Learned estimates of DFT results for materials that may not exist (not calculations).

* amorphous Si91La9 oxynitride with 26% N: an ML model of a learned potential density ρ 2.90 g/cm^3
* amorphous As42Y38Ta20 oxide: an ML model of a learned potential density ρ 5.14 g/cm^3
* amorphous Al43Mg34As23 oxide: an ML model of a learned potential density ρ 3.18 g/cm^3
* yttrium gallium silicon magnesium oxide glass (Y$_{0.65}$Ga$_{0.22}$Si$_{0.08}$Mg$_{0.05}$O$_{1.515}$): an ML model of a learned potential density ρ 4.68 g/cm^3